- YVCuSCl6 (No. 49), at 300 K: ML-r2SCAN+rVV10 isotopically pure lattice thermal conductivity 1.27 W/(m K)
- interface of Si0.78125Ge0.125Sn0.09375 with SiGe (Ge fraction 0.5) on a (001) Si0.75Ge0.25 substrate: ML-HSE06 with spin–orbit coupling (remark: this method failed a lab check) electron barrier from the first layer into the second 0.16 eV
- La3Y2AlO9 (No. 217), Y vacancy: ML-HSE06 hybrid DFT (remark: further charges may be stable) transition level above valence band (+1/0) 1.07 eV
- K2MgH4 (I4/mmm), Mn on Mg's site: ML-r2SCAN with HSE06 band edges (remark: further charges may be stable) transition level above valence band (0/-1) 4.57 eV
- Ta4NbRh18W (No. 71): ML-r2SCAN meta-GGA plasma frequency 4.55 eV
- RuSbAs (No. 14): ML-r2SCAN+rVV10 hole mass 0.67 m_e
- PdAg2Au2 (C2/m), (001) surface: ML-r2SCAN meta-GGA work function 4.80 eV
- La2Hf2Hg (P4/mmm), (102) surface: ML-r2SCAN+rVV10 surface energy 1.26 J/m²
- SnTi3O7 (Cm): ML-HSE06 hybrid DFT static permittivity 55.9
- amorphous Ta49B33Li14P4 oxide: ML-r2SCAN meta-GGA (remark: a learned potential made the glass) static dielectric constant 11.9
- Sr3La4Ag (No. 123): ML-r2SCAN meta-GGA energy of formation 0.01 eV per atom
- La3BiS6 (No. 148), S vacancy: ML-HSE06 hybrid DFT (remark: further charges may be stable) transition level above valence band (0/-1) 2.49 eV
- bilayer LaHBr2: ML-r2SCAN+rVV10 (remark: this method failed a lab check) work of separation 0.212 J/m²
- non-crystalline Si0.83Ta0.11Sc0.06O1.473N0.368: ML-HSE06 hybrid DFT (remark: a learned potential made the glass) estimated gap with tail states 3.94 eV
- Sr4SnS3 (No. 221): ML-r2SCAN+rVV10 plasma frequency 2.31 eV
- largely disordered Cd3Ca/a-HfO2, with 4.5 interfacial O atoms per nm²: ML-r2SCAN meta-GGA (remark: a learned potential made the glass) unrelaxed work of separation 3.26 J/m²